Surrogate-model predictions

compound & space group & case & theory & result \\
\hline
alpha-SnO & P4/nmm & substitutional C on the O site next to N on the O sublattice & ML-predicted HSE06 & binding energy (positive if they attract) (C_O(+4) + N_O(-1) + h⁺ → C_O–N_O(+4)) 2.22 eV \\
orthorhombic Si2N2O & - & Si on the N sublattice with K on the Si sublattice as its nearest neighbour & surrogate HSE06 & binding energy (positive if they attract) (K_Si(-3) + Si_N(-1) → K_Si–Si_N(-4)) -0.85 eV \\